A fitted model's guesses for possibly hypothetical materials (not first-principles results).

ML-DFT (r2SCAN) predicts that Ti8Zn2In6Cu3HgPd4 (Cmmm) has a magnitude of the spin polarization at the Fermi level of 0.8 %. ML-DFT (r2SCAN) gives RbTcS$_{2}$O$_{8}$ (R$\bar{3}$, No. 148) an electron effective mass in the ab plane of 7.6 m_0.